Estimated by a model fitted to DFT

- tantalum monoboride (001) covered by thorium monotelluride (110): ML-r2SCAN+rVV10 work of separation 2.52 J/m²
- titanium (0001) covered by TiIr3 (110): ML-r2SCAN+rVV10 work of separation 6.26 J/m²
- yttrium oxyfluoride (0001) covered by aluminum tantalate (010): ML-r2SCAN+rVV10 work of separation 1.33 J/m²
- CuAu (101) covered by tungsten diphosphide (010): ML-r2SCAN+rVV10 work of separation 1.75 J/m²
- RbLaSe2 (0001) covered by cadmium bromide (0001) [4H polytype]: ML-r2SCAN+rVV10 work of separation 0.17 J/m²
- rhombohedral germanium telluride (11-20) covered by Cu2CdSiTe4 (103): ML-r2SCAN+rVV10 work of separation 0.42 J/m²
- aluminum antimonide (110) covered by praseodymium oxytelluride (103): ML-r2SCAN+rVV10 work of separation 0.77 J/m²
- tin (101) covered by titanium disilicide (021) (Cmcm): ML-r2SCAN+rVV10 work of separation 1.51 J/m²
- I4/mmm XeF2(101) on Fm-3m Li2Se(110): ML-r2SCAN+rVV10 work of separation 0.98 J/m²
- MgPd (110) covered by Nb5Ge3 (110): ML-r2SCAN+rVV10 work of separation 2.79 J/m²
- trigonal silica (10-10) covered by Ti2AlN (0001): ML-r2SCAN+rVV10 (remark: this method failed a lab check: work of separation) work of separation 3.91 J/m²
- lead (111) on a B-terminated niobium diboride (0001) (aluminium diboride structure) substrate: ML-r2SCAN+rVV10 (remark: this method has passed no lab check, and failed one on pairs that react) work of separation 1.66 J/m²
- zinc (10-10) covered by LaRu2 (111): ML-r2SCAN+rVV10 work of separation 2.61 J/m²
- P63/mmc CrSb(10-10) on Cccm SrGa2Te4(110): ML-r2SCAN+rVV10 (remark: this method failed a lab check: work of separation) work of separation 0.74 J/m²
- P63/mmc Hf2S(0001) on Pnma PdSi(101): ML-r2SCAN+rVV10 work of separation 4 J/m²
- Pn-3m Cu2O(111) on Pnma GeSe(100): ML-r2SCAN+rVV10 work of separation 0.84 J/m²
- iridium (111) covered by pentatungsten trisilicide (110): ML-r2SCAN+rVV10 work of separation 5.52 J/m²
- CaAg (010) covered by HoTl (111): ML-r2SCAN+rVV10 work of separation 1.51 J/m²
- strontium pyrotantalate (010) covered by copper indium sulfide (110): ML-r2SCAN+rVV10 work of separation 0.81 J/m²
- P21/c TlAsS2(001) on Pm-3m CsCl(110): ML-r2SCAN+rVV10 work of separation 0.28 J/m²
- Pm-3m YZn(100) on R-3m Sb2Te2Se(0001): ML-r2SCAN+rVV10 (remark: this method failed a lab check: work of separation) work of separation 2.44 J/m²
- Pc Ag2ZnSiS4(010) on Pmn21 AgCu2PS4(010): ML-r2SCAN+rVV10 work of separation 0.62 J/m²
- NiAl(110) on HfO2(101) (tetragonal zirconia structure): ML-r2SCAN+rVV10 (remark: this method failed a lab check: a work of adhesion's change between two substrates) work of separation 0.95 J/m²
- Ir3Si4 (100) covered by zirconium disilicide (001): ML-r2SCAN+rVV10 work of separation 2.87 J/m²
- P-3m1 Ba3MgNb2O9(01-11) on P63/mmc WSe2(0001): ML-r2SCAN+rVV10 work of separation 0.53 J/m²
- Fd-3m LaMg2(110) on Fm-3m Au(110): ML-r2SCAN+rVV10 work of separation 3.25 J/m²
- dysprosium oxide (110) covered by K2Pt (110): ML-r2SCAN+rVV10 work of separation 0.97 J/m²
- thallium bromide (100) covered by tetragonal lead titanate (100): ML-r2SCAN+rVV10 work of separation 0.49 J/m²
- CuPd(110) on Al2SiO5(101) (andalusite structure): ML-r2SCAN+rVV10 (remark: this method failed a lab check: a work of adhesion's change between two substrates) work of separation 0.82 J/m²
- YPd3 (110) covered by chromium aluminum carbide (10-10): ML-r2SCAN+rVV10 work of separation 2.63 J/m²
- Fm-3m Pb(111) on P4/mmm FeNi(001): ML-r2SCAN+rVV10 work of separation 2.41 J/m²
- beryllium oxide (10-10) covered by Mg4Ta2O9 (0001): ML-r2SCAN+rVV10 work of separation 1.49 J/m²